crystal, symmetry, system, theory, remark, result
EuSi₆, No. 63, (131) face, ML-DFT (r2SCAN), -, mean in-plane tensile surface stress 0.53 N/m
amorphous P-Ga-In-O (cation ratio P:Ga:In = 45:28:27), -, -, ML-r2SCAN with HSE06's shift, a learned potential made the glass; this method failed a lab check, real part of the refractive index at 633 nm 1.708
US₂Cl₂, No. 12, -, ML-r2SCAN+rVV10, -, conduction-band effective mass along c 14.0 m_e
PbRuO₄, No. 88, "(112) face, from the bulk band edges", ML-DFT (r2SCAN), -, E_vac − E_CBM 5.50 eV